ML estimates for known or invented materials (not calculations)

When Ca2TiSiN4 (Pmn21) (at 300 K) is calculated with ML-r²SCAN, the κL (isotopically pure) is 12.4 W/mK. When Ba4Ga4Al (Amm2) is calculated with ML-r²SCAN, the ħω_p is 1.93 eV. We ran ML-r²SCAN on amorphous bismuth oxynitride (BiO0.273N0.818) (remark: a learned potential made the glass) and found that its static relative permittivity is 28.3. When Ba13Ca3U7Rh14 (No. 99) is calculated with ML-r²SCAN, the ħω_p is 1.53 eV. We ran ML-HSE06+SOC on the Si0.15625Ge0.84375/Si0.71875Ge0.28125 heterojunction (substrate: Si0.75Ge0.25(001)) (remark: this method failed a lab check) and found that its conduction band offset ΔEc (positive if lower in the first layer) is -0.25 eV. We ran ML-HSE06+SOC on In0.875Ga0.125As/In0.1875Al0.8125P on GaP(001) (remark: this method failed a lab check) and found that its valence band offset ΔEv (positive if lower in the second layer) is 1.34 eV. We ran ML-G0W0 with spin-orbit coupling on Ba3Ga2O6 (No. 148) and found that its predicted band gap is 5.26 eV. We ran ML-r2SCAN+rVV10 on Gd3Sb4Ir4Rh2 (No. 13) and found that its predicted band gap is 0.00 eV. We ran ML-r2SCAN+rVV10 with HSE06 band edges on a film of cadmium telluride (110) on zirconium silicate (100) and found that its valence band offset ΔEv (positive if lower in the substrate) is 3.53 eV. When the In0.25Al0.375Ga0.375N/gallium nitride heterojunction (substrate: ZnO(0001)) is calculated with ML-HSE06+SOC (remark: this method failed a lab check), the conduction band offset ΔEc (positive if lower in the first layer) is 0.18 eV. When monolayer PtSe2 on TiN(100) is calculated with ML-r2SCAN+rVV10 with HSE06 band edges (remark: this method failed a lab check), the φBn is 0.49 eV. When Ta2SbO7 (No. 9) is calculated with ML-r2SCAN+rVV10, averaged at 300 K, the mean hole effective mass mh* is 4.7 mₑ.